A (100) slab of YAu6In2 intermetallic (C2/m) was studied in ML-r2SCAN, where its work function equals 4.45 eV.
Within ML-r2SCAN, the (23-1) surface of ScHf2Ti6N11 (P-1) is found to have a work function of 3.30 eV.
A (001) slab of titanium calcium carbide (TiCa2C3) (Immm) was studied in ML-r2SCAN, where its work function equals 2.32 eV.
Within ML-PBEsol, a (111) slab of RhPt3Sn4 intermetallic (P2/m) is found to have a work function of 4.59 eV.
A (0001) slab of Y3Sc2Zn3 intermetallic (P-62m) was studied in ML-r2SCAN, where its work function equals 3.10 eV.
A (10-10) slab of lanthanum niobium silicide (LaNbSi3) (P6_3/mmc) was studied in ML-r2SCAN, where its work function equals 3.84 eV.
Within ML-r2SCAN, a (110) slab of Co2Pd3 intermetallic (C2/c) is found to have a work function of 4.67 eV.
A (10-10) slab of platinum cobalt antimonide (PtCoSb2) (P-3m1) was studied in ML-r2SCAN, where its work function equals 4.70 eV.
Within ML-r2SCAN, a (001) slab of lithium titanium arsenide (LiTiAs) (P6_3/mmc) is found to have a work function of 2.56 eV.
A (111) slab of calcium tin nitride (CaSn3N4) (Pm-3m) was studied in ML-r2SCAN+rVV10, where its work function equals 3.70 eV.
Within ML-r2SCAN, a (211) slab of Nb3Ga intermetallic (Pm-3n) is found to have a work function of 3.91 eV.
Within ML-r2SCAN, a (20-3) slab of dysprosium yttrium selenide (Dy3Y2Se7) (C2/m) is found to have a work function of 3.90 eV.
Within ML-r2SCAN, a (10-11) slab of ScAuAl4Pd2 intermetallic (R-3m) is found to have a work function of 3.99 eV.
A (110) slab of VMnAu2 intermetallic (P4mm) was studied in ML-r2SCAN, where its work function equals 4.58 eV.
The (110) surface of MgFe2Sb (Fm-3m) was studied in ML-PBEsol, where its work function equals 3.98 eV.
The (010) surface of V14WFe (Cmmm) was studied in ML-PBEsol, where its work function equals 4.84 eV.
A (01-18) slab of zirconium niobium carbide (Zr3Nb4C5) (R-3m) was studied in ML-r2SCAN, where its work function equals 3.61 eV.
Within ML-r2SCAN, a (001) slab of lanthanum ruthenium iridium phosphide (La2RuIr3P4) (P-4m2) is found to have a work function of 3.48 eV.
A (010) slab of Ca3Zn2In2Ga6 intermetallic (Pm) was studied in ML-r2SCAN, where its work function equals 3.89 eV.
Within ML-r2SCAN, the (203) surface of Co5Si (C2/m) is found to have a work function of 4.90 eV.
Within ML-r2SCAN, the (21-30) surface of Zr5ScMn15Sn12 (P-62m) is found to have a work function of 4.07 eV.
A (110) slab of ZnAg4 intermetallic (I4/m) was studied in ML-r2SCAN, where its work function equals 4.17 eV.
A (331) slab of KCe2 intermetallic (Fd-3m) was studied in ML-r2SCAN+rVV10, where its work function equals 2.61 eV.
Within ML-r2SCAN, a (113)-oriented Cr7GeH6W6C3 surface (P4/mmm) is found to have a work function of 4.37 eV.